Estimates, from a fitted model

Columns: ML-estimated static dielectric constant ε(0); ML-estimated ΔH_f [eV/atom]
Ba17Fe16Zn8Pd4O57 16 -2.2
SrSO3 9 -2.4
CaHfPb2O7 26 -2.2
DyTiNbO6 27 -3.4
TiAlNbO6 26 -3.2
Ti0.25Zr0.25Ge0.25Sn0.155Hf0.095O2 27 -2.9
Al2As3H12N3O12 5.9 -1.2
CaSr4Ta4O15 34 -3.3
Se2Ag5F13 7.8 -1.4
Sr2PbSi2O7 15 -3.0
Ba2Mg0.98O6WZn0.02 18 -3.0
Ta2NiSnO8 21 -2.5
Ba2YbNb0.7Ta0.3Ce0.018O6.04 33 -3.5
Pr2O2CCs2 19 -1.8
KZnH0.2F2.8 8 -2.7
LaTiTaV2O11 24 -3.0